Calculated results with some random noise added

Substitutional yttrium on the aluminum sublattice beside yttrium in place of one aluminum atom in α-Al2O3 was studied in approximate HSE06, where its binding energy (positive if they attract) (Y_Al(0) + Y_Al(+1) → Y_Al–Y_Al(+1)) equals -0.05 eV.

Within approximate HSE06, N occupying one O site in the first coordination shell of substitutional C on the O site in HfO2 (Pca21) is found to have a binding energy (positive if they attract) (between neutral defects) of 2.74 eV.

Within approximate HSE06, O substituting for C paired with P at a site normally held by Si at nearest-neighbour distance in 3C-SiC is found to have a charge-neutral pair binding energy of 1.03 eV.

One Hf atom in place of a host Ga atom and the Ga monovacancy side by side in β-Ga2O3 was studied in approximate HSE06 (remark: Hf_Ga–v_Ga can rearrange into a lower defect; v_Ga can rearrange into a lower defect), where its binding energy when E_F lies at the conduction band's bottom equals 1.68 eV.